Q: What does ML-r2SCAN with HSE06 band edges give for the Ti2AlC–SiGe(110) interface (remark: this method failed a lab check)?
A: The n-SBH is 0.52 eV.

Task: estimate the ML-r2SCAN with HSE06 band edges result for the Ti2Pd3–InP(001) interface (remark: this method failed a lab check).
Answer: n-SBH 0.35 eV

Task: estimate the ML-r2SCAN with HSE06 band edges result for the NbB–AlAs(001) interface (remark: this method failed a lab check).
Answer: n-SBH 0.89 eV

Q: What does ML-r2SCAN with HSE06 band edges give for the NbN–Si(001) interface, with segregated As (remark: this method failed a lab check)?
A: The n-SBH is 0.47 eV.

Task: estimate the ML-r2SCAN with HSE06 band edges result for Hf3Ge2 on AlN(0001) (remark: this method failed a lab check).
Answer: n-SBH 2.05 eV

Q: What does ML-r2SCAN with HSE06 band edges give for LaSe on Ge(111) (remark: this method failed a lab check)?
A: The n-SBH is 0.59 eV.

Q: What does ML-r2SCAN with HSE06 band edges give for the Pt3Pb–AlGaAs2(110) interface (remark: this method failed a lab check)?
A: The n-SBH is 0.98 eV.

Task: estimate the ML-r2SCAN with HSE06 band edges result for the Cu2As–AlN(0001) interface (remark: this method failed a lab check).
Answer: n-SBH 2.18 eV

Task: estimate the ML-r2SCAN with HSE06 band edges result for the Ta2Ni–ZnTe(001) interface (remark: this method failed a lab check).
Answer: n-SBH 1.48 eV

Q: What does ML-r2SCAN with HSE06 band edges give for Nb4N5 on Si(110) (remark: this method failed a lab check)?
A: The n-SBH is 0.49 eV.

Task: estimate the ML-r2SCAN with HSE06 band edges result for PtGe2 on c-BN(110) (remark: this method failed a lab check).
Answer: n-SBH 2.50 eV

Q: What does ML-r2SCAN with HSE06 band edges give for the Mg2Er–AlGaN2(0001) interface (remark: this method failed a lab check; 4f levels left out)?
A: The n-SBH is 1.08 eV.

Q: What does ML-r2SCAN with HSE06 band edges give for the Pd2B–O-terminated diamond(111) interface (remark: this method failed a lab check)?
A: The n-SBH is 3.36 eV.

Task: estimate the ML-r2SCAN with HSE06 band edges result for the YPt2–Si(001) interface, with segregated Sr (remark: this method failed a lab check).
Answer: n-SBH 0.45 eV

Task: estimate the ML-r2SCAN with HSE06 band edges result for the Ta3B4–6H-SiC(000-1) interface (remark: this method failed a lab check).
Answer: n-SBH 0.68 eV

Task: estimate the ML-r2SCAN with HSE06 band edges result for SrSi on SiGe(110) (remark: this method failed a lab check).
Answer: n-SBH 0.70 eV

Task: estimate the ML-r2SCAN with HSE06 band edges result for the TaAl3–c-BN(001) interface (remark: this method failed a lab check).
Answer: n-SBH 2.99 eV

Task: estimate the ML-r2SCAN with HSE06 band edges result for the LaZn4–GaN(0001) interface (remark: this method failed a lab check).
Answer: n-SBH 0.71 eV

Q: What does ML-r2SCAN with HSE06 band edges give for the ErSi–Ga2AsSb(001) interface (remark: this method failed a lab check; 4f levels left out)?
A: The n-SBH is -0.07 eV.

Task: estimate the ML-r2SCAN with HSE06 band edges result for the GdSi2–Ge(110) interface (remark: this method failed a lab check; 4f levels left out).
Answer: n-SBH 0.61 eV

Q: What does ML-r2SCAN with HSE06 band edges give for Pt7Cu on Si(111), with segregated Al (remark: this method failed a lab check)?
A: The n-SBH is 0.69 eV.

Q: What does ML-r2SCAN with HSE06 band edges give for the Nb2AlC–BeTe(001) interface (remark: this method failed a lab check)?
A: The n-SBH is 1.81 eV.

Q: What does ML-r2SCAN with HSE06 band edges give for the NiB–AlGaN2(10-10) interface (remark: this method failed a lab check)?
A: The n-SBH is 1.73 eV.

Q: What does ML-r2SCAN with HSE06 band edges give for Nb3Pt on SiGe(001) (remark: this method failed a lab check)?
A: The n-SBH is 0.57 eV.

Task: estimate the ML-r2SCAN with HSE06 band edges result for NbNi3 on Ga2AsP(001) (remark: this method failed a lab check).
Answer: n-SBH 1.07 eV

Task: estimate the ML-r2SCAN with HSE06 band edges result for LaPd3 on GaN(000-1) (remark: this method failed a lab check).
Answer: n-SBH 1.72 eV

Task: estimate the ML-r2SCAN with HSE06 band edges result for the VSn2–F-terminated diamond(110) interface (remark: this method failed a lab check).
Answer: n-SBH 0.79 eV

Q: What does ML-r2SCAN with HSE06 band edges give for the LaCu2–ZnTe(001) interface (remark: this method failed a lab check)?
A: The n-SBH is 0.63 eV.

Q: What does ML-r2SCAN with HSE06 band edges give for YRh on ZnO(10-10) (remark: this method failed a lab check)?
A: The n-SBH is -0.30 eV.

Task: estimate the ML-r2SCAN with HSE06 band edges result for the ZrNi–N-terminated diamond(110) interface (remark: this method failed a lab check).
Answer: n-SBH 2.69 eV

Q: What does ML-r2SCAN with HSE06 band edges give for the LaRh2–Ga2AsSb(001) interface (remark: this method failed a lab check)?
A: The n-SBH is -0.09 eV.

Task: estimate the ML-r2SCAN with HSE06 band edges result for the YPd3–SiGe(110) interface (remark: this method failed a lab check).
Answer: n-SBH 0.73 eV